Q: What does an ML model of a dielectric-dependent hybrid+SOC give for the junction between NaNbO3 and SrTiO3, coherently strained to (001)-oriented Ba0.5Pb0.5TiO3 (remark: this method failed a lab check)?
A: The ΔE_v (NaNbO3 relative to SrTiO3) is -0.2 eV.

Q: What does an ML model of a dielectric-dependent hybrid+SOC give for SrSn0.75Ge0.25O3/BiScO3 on SrTiO3(001) (remark: this method failed a lab check)?
A: The ΔE_v (SrSn0.75Ge0.25O3 relative to BiScO3) is -1.5 eV.

Q: What does an ML model of a dielectric-dependent hybrid+SOC give for PbZr0.75Sn0.25O3/SrSnO3 on LaInO3(001) (remark: this method failed a lab check)?
A: The ΔE_v (PbZr0.75Sn0.25O3 relative to SrSnO3) is 1.2 eV.

Q: What does an ML model of a dielectric-dependent hybrid+SOC give for β-AlGaO3/β-Al1.5Ga0.5O3 on β-In0.5Ga1.5O3(010) (remark: this method failed a lab check)?
A: The ΔE_v (β-AlGaO3 relative to β-Al1.5Ga0.5O3) is 0.2 eV.

Q: What does an ML model of a dielectric-dependent hybrid+SOC give for the junction between KNbO3 and PbSnO3, coherently strained to (001)-oriented PbZr0.5Ge0.5O3 (remark: this method failed a lab check)?
A: The ΔE_v (KNbO3 relative to PbSnO3) is -0.3 eV.

Task: estimate the ML model of a dielectric-dependent hybrid+SOC result for the junction between LaAl0.75Sc0.25O3 and Ba0.5Pb0.5TiO3, coherently strained to (001)-oriented NaTaO3 (remark: this method failed a lab check).
Answer: ΔE_v (LaAl0.75Sc0.25O3 relative to Ba0.5Pb0.5TiO3) -1.1 eV

Q: What does an ML model of a dielectric-dependent hybrid+SOC give for the junction between β-Al0.25In0.25Ga1.5O3 and β-Al1.5In0.25Ga0.25O3, coherently strained to (010)-oriented β-Al0.5In0.25Ga1.25O3 (remark: this method failed a lab check)?
A: The ΔE_v (β-Al0.25In0.25Ga1.5O3 relative to β-Al1.5In0.25Ga0.25O3) is 0.2 eV.

Q: What does an ML model of a dielectric-dependent hybrid+SOC give for the junction between Ba0.5Sr0.5HfO3 and LaAl0.5Y0.5O3, coherently strained to (001)-oriented Ba0.5Sr0.5Zr0.25Hf0.75O3 (remark: this method failed a lab check)?
A: The ΔE_v (Ba0.5Sr0.5HfO3 relative to LaAl0.5Y0.5O3) is -0.5 eV.

Task: estimate the ML model of a dielectric-dependent hybrid+SOC result for YAl0.25Lu0.75O3/SrZr0.5Sn0.5O3 on SrTiO3(001) (remark: this method failed a lab check).
Answer: ΔE_v (YAl0.25Lu0.75O3 relative to SrZr0.5Sn0.5O3) 1.2 eV

Task: estimate the ML model of a dielectric-dependent hybrid+SOC result for β-Ga2O3/β-AlGaO3 on β-Al0.5In0.5GaO3(010) (remark: this method failed a lab check).
Answer: ΔE_v (β-Ga2O3 relative to β-AlGaO3) 0.0 eV

Task: estimate the ML model of a dielectric-dependent hybrid+SOC result for LaGa0.75Sc0.25O3/K0.5Ag0.5TaO3 on AgNbO3(001) (remark: this method failed a lab check).
Answer: ΔE_v (LaGa0.75Sc0.25O3 relative to K0.5Ag0.5TaO3) -0.3 eV

Q: What does an ML model of a dielectric-dependent hybrid+SOC give for the junction between K0.5Ag0.5NbO3 and NaTaO3, coherently strained to (001)-oriented SrTiO3 (remark: this method failed a lab check)?
A: The ΔE_v (K0.5Ag0.5NbO3 relative to NaTaO3) is 0.8 eV.

Task: estimate the ML model of a dielectric-dependent hybrid+SOC result for NaSbO3/AgSbO3 on AgTaO3(001) (remark: this method failed a lab check).
Answer: ΔE_v (NaSbO3 relative to AgSbO3) -1.3 eV

Task: estimate the ML model of a dielectric-dependent hybrid+SOC result for the junction between β-Al0.5In0.5GaO3 and β-(Al0.125Ga0.875)2O3, coherently strained to (−201)-oriented β-Al0.75In0.25GaO3 (remark: this method failed a lab check).
Answer: ΔE_v (β-Al0.5In0.5GaO3 relative to β-Al0.25Ga1.75O3) 0.4 eV

Q: What does an ML model of a dielectric-dependent hybrid+SOC give for the junction between β-Al0.5In0.25Ga1.25O3 and β-Al0.75In0.25GaO3, coherently strained to (001)-oriented β-Al0.75Ga1.25O3 (remark: this method failed a lab check)?
A: The ΔE_v (β-Al0.5In0.25Ga1.25O3 relative to β-Al0.75In0.25GaO3) is 0.1 eV.

Task: estimate the ML model of a dielectric-dependent hybrid+SOC result for the junction between Ba0.5Sr0.5ZrO3 and KTaO3, coherently strained to (001)-oriented GdScO3 (remark: this method failed a lab check).
Answer: ΔE_v (Ba0.5Sr0.5ZrO3 relative to KTaO3) -0.1 eV

Q: What does an ML model of a dielectric-dependent hybrid+SOC give for the junction between β-(Al0.75Ga0.25)2O3 and β-Al0.75In0.25GaO3, coherently strained to (001)-oriented β-Al0.5Ga1.5O3 (remark: this method failed a lab check)?
A: The ΔE_v (β-Al1.5Ga0.5O3 relative to β-Al0.75In0.25GaO3) is -0.3 eV.

Task: estimate the ML model of a dielectric-dependent hybrid+SOC result for the junction between PbTiO3 and BaSnO3, coherently strained to (001)-oriented Y0.5Bi0.5ScO3 (remark: this method failed a lab check).
Answer: ΔE_v (PbTiO3 relative to BaSnO3) 1.7 eV

Task: estimate the ML model of a dielectric-dependent hybrid+SOC result for the junction between β-(Al0.625Ga0.375)2O3 and β-Ga2O3, coherently strained to (001)-oriented β-Al1.5Ga0.5O3 (remark: this method failed a lab check).
Answer: ΔE_v (β-Al1.25Ga0.75O3 relative to β-Ga2O3) -0.2 eV

Q: What does an ML model of a dielectric-dependent hybrid+SOC give for the junction between SrZr0.25Hf0.75O3 and NaSbO3, coherently strained to (001)-oriented BaZrO3 (remark: this method failed a lab check)?
A: The ΔE_v (SrZr0.25Hf0.75O3 relative to NaSbO3) is -0.2 eV.

Task: estimate the ML model of a dielectric-dependent hybrid+SOC result for K0.5Ag0.5Nb0.75Sb0.25O3/SrSnO3 on Ba0.5Pb0.5ZrO3(001) (remark: this method failed a lab check).
Answer: ΔE_v (K0.5Ag0.5Nb0.75Sb0.25O3 relative to SrSnO3) 0.8 eV

Q: What does an ML model of a dielectric-dependent hybrid+SOC give for the junction between β-Al0.5In0.5GaO3 and β-Ga2O3, coherently strained to (010)-oriented β-Al1.5In0.25Ga0.25O3 (remark: this method failed a lab check)?
A: The ΔE_v (β-Al0.5In0.5GaO3 relative to β-Ga2O3) is 0.3 eV.

Task: estimate the ML model of a dielectric-dependent hybrid+SOC result for the junction between β-(Al0.625Ga0.375)2O3 and β-Ga2O3, coherently strained to (001)-oriented β-Ga2O3 (remark: this method failed a lab check).
Answer: ΔE_v (β-Al1.25Ga0.75O3 relative to β-Ga2O3) -0.2 eV

Q: What does an ML model of a dielectric-dependent hybrid+SOC give for the junction between La0.5Y0.5InO3 and Ba0.5Sr0.5Zr0.75Sn0.25O3, coherently strained to (001)-oriented AgTa0.25Nb0.75O3 (remark: this method failed a lab check)?
A: The ΔE_v (La0.5Y0.5InO3 relative to Ba0.5Sr0.5Zr0.75Sn0.25O3) is 0.7 eV.